Surrogate-model predictions

P42/mmc PtS(110) on I4/mmm Ca2ZnN2(110) / estimated r²SCAN+rVV10 / interfacial work of separation 1.16 J m-2
RbHoS2 (10-14) [R-3m]/indium arsenide (110) [F-43m] junction / estimated r²SCAN+rVV10 / interfacial work of separation 0.47 J m-2
platinum (100) [Fm-3m]/KLaO2 (10-14) [R-3m] junction / estimated r²SCAN+rVV10 (remark: this method failed a lab check: work of separation) / interfacial work of separation 1.13 J m-2
iridium monosilicide (101) [Pnma]/niobium (100) [Im-3m] junction / estimated r²SCAN+rVV10 / interfacial work of separation 4.4 J m-2